Estimates for ideal, clean interfaces

- sodium arsenide (0001) on titanium cobalt antimonide (110): ML-predicted r²SCAN+rVV10 work of separation per unit area 0.95 J/m^2
- Fm-3m LaS(100) on Fdd2 Sr3P4(010): ML-predicted r²SCAN+rVV10 (remark: this method failed a lab check: work of separation) work of separation per unit area 0.73 J/m^2
- ruthenium aluminide (110)/Mo-ended strontium molybdate(IV) (001) interface: ML-predicted r²SCAN+rVV10 (remark: this method has passed no lab check, and failed one on pairs that react) interface separation energy 2.57 J/m^2
- titanium aluminum carbide 312 (0001) on lutetium(0001): ML-predicted r²SCAN+rVV10 work of separation per unit area 3.24 J/m^2
- platinum manganese (001) on tantalum disilicide (10-10): ML-predicted r²SCAN+rVV10 work of separation per unit area 3.74 J/m^2
- LaCuO3(01-12) on YPt2(100): ML-predicted r²SCAN+rVV10 work of separation per unit area 5.35 J/m^2
- Mo3Ga(110) on niobium(110): ML-predicted r²SCAN+rVV10 work of separation per unit area 4.8 J/m^2
- c-BN(111)A on Mg4Ta2O9(0001): ML-predicted r²SCAN+rVV10 work of separation per unit area 2.63 J/m^2
- C2/m BiSe2(10-1) on R-3m RbYS2(11-20): ML-predicted r²SCAN+rVV10 work of separation per unit area 0.73 J/m^2
- Pm-3n Nb3Sn(100) on P63/mmc Nb2GaC(0001): ML-predicted r²SCAN+rVV10 work of separation per unit area 4.37 J/m^2
- Gd2BiO2(001) on zirconium tritelluride (001): ML-predicted r²SCAN+rVV10 work of separation per unit area 2.13 J/m^2
- Pnma ZrGe(001) on Fm-3m PtIn2(111): ML-predicted r²SCAN+rVV10 work of separation per unit area 1.66 J/m^2
- calcium(111)/sodium oxide (110) interface: ML-predicted r²SCAN+rVV10 (remark: this method failed a lab check: a work of adhesion's change between two substrates) interface separation energy 1.05 J/m^2
- Hf(0001) on LiF(001) (rock salt structure): ML-predicted r²SCAN+rVV10 (remark: this method failed a lab check: a work of adhesion's change between two substrates) interface separation energy 0.54 J/m^2
- yttrium disilicate (110) on KYS2(0001): ML-predicted r²SCAN+rVV10 work of separation per unit area 0.3 J/m^2
- Pnma Fe3C(110) on Fm-3m PbSe(100): ML-predicted r²SCAN+rVV10 (remark: this method failed a lab check: work of separation) work of separation per unit area 1.51 J/m^2